Output of a DFT surrogate for materials that may not exist (not calculations).

Compound & Symmetry & System & Functional & Remark & Result \\
\hline
dirubidium tungstate (Rb2WO4) & C2/m & Nb_W defect & ML-r2SCAN with HSE06 band edges & further charges may be stable & acceptor ionization energy (−1/0) 2.41 eV \\
monoclinic ZnWO4 (110)/cubic BaF2 (111) heterojunction & - & - & ML-r2SCAN+rVV10 with HSE06 band edges & - & valence band offset (ZnWO4 relative to BaF2) 1.58 eV \\
Si0.59375Ge0.28125Sn0.125/InxAl1−xP (x = 0.3125) (substrate: GaAs(110)) & - & - & ML-HSE06 + spin-orbit coupling & this method failed a lab check & valence band offset (Si0.59375Ge0.28125Sn0.125 relative to In0.3125Al0.6875P) 1.09 eV \\
AuGa2/H-terminated diamond (110) & - & - & ML-r2SCAN with HSE06 band edges & this method failed a lab check & electron barrier height 4.91 eV \\
TlAlSiO4 & Pnma & Al migration by the vacancy mechanism, charge: 2, path: the easiest & ML-r2SCAN on a learned potential's paths & - & diffusion barrier 1.76 eV \\
Y-Nb-In compound YNb6In6 & P6/mmm & - & ML-DFT-r2SCAN & - & modulus of elasticity in shear 67 GPa \\
NbZn3/c-BN (110) & - & - & ML-r2SCAN with HSE06 band edges & this method failed a lab check & electron barrier height 2.84 eV \\
H8Li2N14O4 & P21/c & - & ML-r2SCAN+rVV10 & - & predicted bandgap 4.32 eV \\